Surrogate-model predictions for possibly hypothetical materials (not simulated directly):

compound & symmetry & case & theory & remark & result \\
\hline
orthorhombic perovskite KCaF$_{3}$ & - & fluorine vacancy defect (VF) & ML-r2SCAN with HSE06 band edges & further charges may be stable & transition level above valence band (+1/0) 7.07 eV \\
LaFe$_{2}$Al$_{9}$ & I4$_{1}$/amd, tetragonal & - & ML-r²SCAN & - & plasma frequency 1.94 eV \\
PdHg(101) [P4/mmm] covered by WB(001) [I4$_{1}$/amd] & - & - & ML-r2SCAN+rVV10 & this method failed a lab check & work of separation 2.61 J/m² \\
NbO/O-terminated diamond(110) contact & - & - & ML-r2SCAN with HSE06 band edges & this method failed a lab check & electron barrier 3.37 eV \\
C-doped Ni at 600 K & - & - & ML-r²SCAN & - & free energy of segregation to grain boundaries -0.81 eV \\
Cs$_{23}$GeNb$_{4}$O$_{32}$ & Cm, monoclinic & - & ML-HSE & - & estimated band gap 1.69 eV \\
β-Al$_{1.25}$Ga$_{0.75}$O$_{3}$/β-Al$_{1.5}$In$_{0.5}$O$_{3}$ interface, (010) orientation, at the in-plane lattice constant of β-AlGaO$_{3}$ & - & - & an ML model of a dielectric-dependent hybrid+SOC & this method failed a lab check & electron barrier from the first layer into the second -0.63 eV \\
amorphous Tm0.9Y0.1O1.5 on 4H-SiC & - & - & ML-r2SCAN with hybrid band edges & a learned potential made the glass; this method failed a lab check; 4f levels left out & electron barrier -0.06 eV \\